Estimates, from a fitted model

Each compound, then its ML-estimated band gap [electron volts]
NaYCaTe3 | 2.34
Ca2Fe7SbO15 | 2.04
GaN0.9P0.1 | 2.87
Mg0.75Cd0.25F2 | 9.14
BiGaTeS6 | 1.49
Cu2PtF8 (#14) | 2.89
NbZrN3 | 1.55
FeEu2NdO6 | 2.34
CuSr0.03Bi0.97SeO | 0.82
FLuNa2O6Si2 (#15) | 6.64
Rb1.16Cs0.84NaErCl6 (#225) | 6.79
Cs5BO4 | 3.02
Cu0.6615Ag0.0135Ga0.62Ge0.365S2 | 2.31
Zr0.04Ti0.96O2 | 3.19
Co0.02Ga0.98N | 3.06
Ge0.08Sn0.92Se (Fm-3m) | 0.42